Surrogate-model predictions

At the ML-estimated r²SCAN level, Cl(i) diffusion in hexagonal lanthanum sesquioxide (P-3m1) (+3 charge state) shows a migration barrier of 1.7 eV.

According to ML-estimated HSE, Fe on Zn's site next to interstitial Mn in InGaZnO4 (P2/m) (an ordered alloy) (remark: shallow levels aren't counted) has a transition level above valence band (+1/0) of 2.79 eV.

According to ML-predicted HSE, the Mn(Zr)–Ag(Zr) pair in monoclinic zirconium(IV) oxide has a binding energy (positive if they attract) (Ag_Zr(-3) + Mn_Zr(-1) → Ag_Zr–Mn_Zr(-4)) of -0.21 eV.

According to estimated HSE, the Cu(i)–Mn(Ga) pair in wurtzite gallium mononitride (P6_3mc) has a binding energy (positive if they attract) (Fermi level at the valence band's top) of -0.65 eV.

According to ML-estimated r²SCAN, As(i) diffusion in rhombohedral lithium metatantalate (R3c) (+3 charge state) has a migration barrier of 1.8 eV.

According to ML-estimated HSE, the S(O)–O(Zn) pair in wurtzite zinc monoxide has a binding energy (positive if they attract) (Fermi level at the conduction band's bottom) of 1.73 eV.

At the ML-predicted r²SCAN level, Ta migration by the vacancy mechanism in In2O3 (Ia-3) (bixbyite, on In's site, paired with a vacancy of In, charge -1) shows a migration barrier of 3.05 eV.

According to surrogate HSE, the Ga(P)–F(P) pair in zinc blende gallium monophosphide has a binding energy (positive if they attract) (F_P(0) + Ga_P(-1) → F_P–Ga_P(-1)) of 1.06 eV.

According to ML-estimated HSE, the F(i)–In(B) pair in h-boron nitride (P6_3/mmc) has a binding energy (positive if they attract) (In_B(0) + F_i(0) → In_B–F_i(0)) of 1.74 eV.

At the ML-estimated HSE level, F on C's site next to F on C's site in 4H-SiC (P63mc) (remark: shallow levels aren't counted) shows a transition level above valence band (0/-1) of 3.11 eV.

At the ML-HSE level, the Li(i)–Be(Hf) pair in o-hafnium(IV) oxide (Pca2_1) shows a binding energy (positive if they attract) (Be_Hf(-2) + Li_i(+1) → Be_Hf–Li_i(-1)) of 1.61 eV.

According to estimated HSE, Y migration by the vacancy mechanism in BAs (F-43m) (zinc-blende, on B's site, paired with a vacancy of B, charge +3) has a migration barrier of 3.91 eV.

According to estimated HSE, the Mn(i)–F(i) pair in zinc blende Si0.5Ge0.5 (F-43m) (ordered alloy structure) has a binding energy (positive if they attract) (F_i(-1) + Mn_i(+2) → F_i–Mn_i(+1)) of 1.03 eV.

At the ML-HSE level, the Sr(Sn)–Mg(Sn) pair in rutile tin(IV) oxide (P4_2/mnm) (remark: shallow levels aren't counted) shows a transition level above valence band (+1/0) of 0.31 eV.

At the ML-r²SCAN level, migration of the S(O)–V(O) pair in corundum aluminum(III) oxide (R-3c) (-2 charge state) shows a migration barrier of 5.25 eV.

At the ML-HSE level, the Ti(La)–Ta(Al) pair in rhombohedral lanthanum aluminium oxide (remark: shallow levels aren't counted) shows a transition level below conduction band (+2/+1) of 1.19 eV.

At the ML-predicted HSE level, Zr on Zn's site next to interstitial K in ZnTe (F-43m) shows a binding energy (positive if they attract) (Zr_Zn(+2) + K_i(+1) → Zr_Zn–K_i(+3)) of -0.57 eV.

According to estimated r²SCAN, S(i) diffusion in zircon-type ZrSiO4 (I4_1/amd) (neutral) has a migration barrier of 0.49 eV.

At the ML-HSE level, Cl on C's site next to Ti on C's site in C (Fd-3m) shows a binding energy (positive if they attract) (Cl_C(+3) + Ti_C(0) → Cl_C–Ti_C(+3)) of 1.36 eV.

According to ML-predicted HSE, Mo on Al's site next to N on As's site in zinc-blende AlAs (F-43m) (remark: shallow levels aren't counted) has a transition level above valence band (0/-1) of 1.67 eV.

At the estimated HSE level, Ta on Ge's site next to Zr on Ge's site in α-quartz GeO2 (P3121) (remark: shallow levels aren't counted) shows a transition level above valence band (+1/0) of 4.97 eV.

At the surrogate r²SCAN level, migration of the Hf(Zn)–V(Zn) pair in zinc blende ZnSe (F-43m) (-2 charge state) shows a migration barrier of 1.68 eV.

According to ML-predicted HSE, a vacancy of Si next to interstitial Fe in α-quartz SiO2 (P3221) has a binding energy (positive if they attract) (v_Si(-1) + Fe_i(+1) → v_Si–Fe_i(0)) of 5.6 eV.

According to estimated HSE, the Na(Ga)–Mg(Ga) pair in β-gallium sesquioxide (remark: shallow levels aren't counted) has a transition level above valence band (0/-1) of 1.24 eV.